Approximate values from a learned model for real and hypothetical materials

PbZrO$_{3}$/KNbO$_{3}$ heterojunction (substrate: La$_{0.5}$Bi$_{0.5}$LuO$_{3}$(001)) / an ML model of a dielectric-dependent hybrid+SOC (remark: this method failed a lab check) / valence-band offset (PbZrO$_{3}$ minus KNbO$_{3}$) 0.5 eV